Estimates, from a fitted model

# ML-estimated θ_D [K]
LaSnPd2 = 194
Ce2Si2Ir5 = 230
CeZn2Ge2 = 292
DyGe3Ir = 280
Ho2AlAs2 = 293
PrCoSi = 304
CuTe14Rh6Cl4 = 192
EuGe2Sb2 = 208